Output of a DFT surrogate for known or invented materials (not calculations).

1. ScZrAlON glass (28.1 at.% Sc, 10.4 at.% Zr, 4.8 at.% Al, 30.1 at.% O and 26.7 at.% N): ML-r2SCAN+rVV10 (remark: a learned potential made the glass) energy of formation -2.73 eV atom⁻¹
2. In–Sb–Se glass (6 at.% In, 16 at.% Sb and 78 at.% Se): ML-r2SCAN+rVV10 (remark: a learned potential made the glass) energy of formation -0.09 eV atom⁻¹
3. MgTiAlON glass (30.5 at.% Mg, 12.4 at.% Ti, 4.8 at.% Al, 31.9 at.% O and 20.4 at.% N): ML-r2SCAN+rVV10 (remark: a learned potential made the glass) energy of formation -2.27 eV atom⁻¹
4. SiAlON glass (33.5 at.% Si, 2.5 at.% Al, 50.6 at.% O and 13.4 at.% N): ML-r2SCAN+rVV10 (remark: a learned potential made the glass) energy of formation -2.49 eV atom⁻¹
5. Si–Se–S glass (11 at.% Si, 74 at.% Se and 15 at.% S): ML-r2SCAN+rVV10 (remark: a learned potential made the glass) energy of formation -0.08 eV atom⁻¹
6. amorphous Zn38In33Al18Sb11 oxide: ML-r2SCAN+rVV10 (remark: a learned potential made the glass) energy of formation -1.96 eV atom⁻¹
7. indium tungsten germanium gallium oxide glass (W/(In+W+Ge+Ga) = 0.3, Ge/(In+W+Ge+Ga) = 0.22, Ga/(In+W+Ge+Ga) = 0.18): ML-r2SCAN+rVV10 (remark: a learned potential made the glass) energy of formation -1.97 eV atom⁻¹
8. Fe–Al glass (81 at.% Fe and 19 at.% Al): ML-r2SCAN (remark: a learned potential made the glass) energy of formation 0.00 eV atom⁻¹
9. ZrHfAlSiON glass (14.5 at.% Zr, 9.2 at.% Hf, 8.8 at.% Al, 7.6 at.% Si, 27.5 at.% O and 32.3 at.% N): ML-r2SCAN+rVV10 (remark: a learned potential made the glass) energy of formation -2.35 eV atom⁻¹
10. amorphous Mo62Hf21P17 oxide: ML-r2SCAN+rVV10 (remark: a learned potential made the glass) energy of formation -2.58 eV atom⁻¹
11. amorphous Mn46Y45Nb9 oxide: ML-r2SCAN+rVV10 (remark: a learned potential made the glass) energy of formation -2.80 eV atom⁻¹
12. indium zinc gallium tin oxide glass (Zn/(In+Zn+Ga+Sn) = 0.26, Ga/(In+Zn+Ga+Sn) = 0.26, Sn/(In+Zn+Ga+Sn) = 0.12): ML-r2SCAN+rVV10 (remark: a learned potential made the glass) energy of formation -1.79 eV atom⁻¹
13. amorphous Ca70Mg30 oxynitride with 17% N: ML-r2SCAN+rVV10 (remark: a learned potential made the glass) energy of formation -2.48 eV atom⁻¹
14. BAlSiON glass (27.1 at.% B, 11.2 at.% Al, 4.7 at.% Si, 37 at.% O and 19.9 at.% N): ML-r2SCAN+rVV10 (remark: a learned potential made the glass) energy of formation -2.08 eV atom⁻¹
15. W–Ni glass (72 at.% W and 28 at.% Ni): ML-r2SCAN (remark: a learned potential made the glass) energy of formation 0.30 eV atom⁻¹
16. amorphous Ti55La24Cu21 oxynitride with 40% N: ML-r2SCAN+rVV10 (remark: a learned potential made the glass) energy of formation -2.45 eV atom⁻¹